Surrogate-model predictions

ML-HSE06 gives Li at an interstitial site immediately neighbouring substitutional O on the C site in cubic diamond (C) an energy lowering upon pairing, O_C(-1) + Li_i(0) → O_C–Li_i(-1) of 5.31 eV.
surrogate HSE06 predicts that the P_Si substitutional defect adjacent to the Li interstitial in silicon has a fixed-charge binding energy for P_Si(+1) + Li_i(+1) + 2 e⁻ → P_Si–Li_i(0) of -0.01 eV.
ML-estimated HSE06 gives Mg on the Al site next to a Cl_i interstitial in alpha-Al2O3 in R-3c a charge-neutral pair binding energy of 3.46 eV.
estimated HSE06 predicts that interstitial Mg [0] in GaAs in F-43m (zinc-blende) has an energy barrier for diffusion (excluding formation) of 1.17 eV.